Machine-learning estimates, not calculations

[ML-estimated r2SCAN+rVV10] P63/mmc La(0001) on Cmcm Fe3Al2Si4(010): work of separation = 2.94 J/m²
[ML-estimated r2SCAN+rVV10] cubic VH2(111)/orthorhombic CaNb2O4(010) interface (remark: this method failed a lab check: work of separation): work of separation = 1.12 J/m²
[ML-estimated r2SCAN+rVV10] CdF2(111)–CuZn(110) interface (remark: this method failed a lab check: a work of adhesion's change between two substrates): work of separation = 0.69 J/m²
[ML-estimated r2SCAN+rVV10] Pm-3m SrMg(110) on P42/mnm RuIn3(101) (remark: this method failed a lab check: work of separation): work of separation = 1.74 J/m²
[ML-estimated r2SCAN+rVV10] R-3m NaHF2(01-12) on C2/c LaNbO4(010): work of separation = 0.63 J/m²
[ML-estimated r2SCAN+rVV10] cubic ZrN(100)/orthorhombic CrSBr(001) interface (remark: this method failed a lab check: work of separation): work of separation = 0.65 J/m²
[ML-estimated r2SCAN+rVV10] P63/mmc LiO(10-10) on I-42d CuAlS2(101): work of separation = 0.31 J/m²
[ML-estimated r2SCAN+rVV10] C15 HfMo2(111)/hexagonal Ho(10-10) interface: work of separation = 3.75 J/m²
[ML-estimated r2SCAN+rVV10] cubic Fe4N(100)/cubic TmAu(100) interface: work of separation = 3.19 J/m²
[ML-estimated r2SCAN+rVV10] R-3m SrCN2(01-12) on Pna21 MgGeN2(010): work of separation = 1.01 J/m²
[ML-estimated r2SCAN+rVV10] Pb(111) on Ta2C(0001) (anti-CdI2 structure) (remark: this method has passed no lab check, and failed one on pairs that react): work of separation = 2.69 J/m²
[ML-estimated r2SCAN+rVV10] ZnWO4(010)–TiN(001) interface (remark: this method failed a lab check: a work of adhesion's change between two substrates): work of separation = 0.93 J/m²